None of the values below was calculated or measured; each is a machine-learned estimate of what the named method would yield. Some random noise has been added.

The surrogate r2SCAN value of the interface segregation energy (lowest-energy interface site minus semiconductor bulk site) for As occupying one Si site placed at the EuSi2-on-Si(001) interface (remark: an idealized interface) is about -1.64 eV.
We consider a defect pair in hafnon, HfSiO4 with one Zn atom in place of a host Hf atom next to interstitial N, for which the surrogate HSE06 neutral complex binding energy is 2.7 eV.
Our surrogate r2SCAN estimate of the segregation energy per atom (most stable interface position minus a position inside the semiconductor) for Co at an interstitial site at the buried interface of ScPt-covered Si(111) (remark: an idealized interface) is -1.6 eV.
Method: surrogate r2SCAN; property: best-site segregation energy (interface minus semiconductor interior); structure: the Mo_i defect at the interface that Si(001) forms with HfSn (remark: an idealized interface); value: -2.7 eV.
The surrogate HSE06 number for the neutral complex binding energy of SiGe, ordered as zinc blende (the real alloy is random) containing the Fe_Ge substitutional defect and Sr occupying one Si site as nearest neighbours is 1.9 eV.
Q: What is the surrogate HSE06 neutral-state binding energy for the Pd interstitial adjacent to Mo at an interstitial site in MoS2 (P63/mmc)? A: 0.8 eV.
If you need the pairwise binding energy for the 1NN complex of the H interstitial with a single Ba atom replacing Ge in Ge (Fd-3m) (remark: all defects neutral), surrogate HSE06 gives 1.7 eV.
At the surrogate r2SCAN level, the work of adhesion (energy per area to part the interface into relaxed surfaces, leaving the impurity where the energy is lower) for Ca(001) in contact with B-ended ZrB2(0001) (aluminium diboride structure) across an interface containing Cl at a dose of 6.7e14 cm^-2 (remark: not checked against measurements) is about 2.8 J/m2.
Density functional theory with surrogate HSE06 puts the pair binding strength (energy by which the neutral pair lies below its separate neutral constituents) for a pair of adjacent defects in SiGe, ordered as zinc blende (the real alloy is random) comprising interstitial Au and one Ga atom in place of a host Si atom at 0.8 eV.
In surrogate HSE06, the binding energy (energy released when two neutral defects form a neutral pair) associated with an interstitial S atom and one B atom in place of a host Si atom side by side in SiGe, ordered as zinc blende (the real alloy is random) is about 0.8 eV.
Evaluating the bulk-to-interface segregation energy for an interface between Ru and Si(110) containing Mo at an interstitial site (remark: an idealized interface) with surrogate r2SCAN gives -3.1 eV.
Our surrogate HSE06 estimate of the neutral binding energy (referenced to the two isolated neutral defects, positive if pairing is favoured) for the first-neighbour pair formed by an interstitial Ta atom and Se at a site normally held by O in Sc2O3 (Ia-3) is about 0.4 eV.
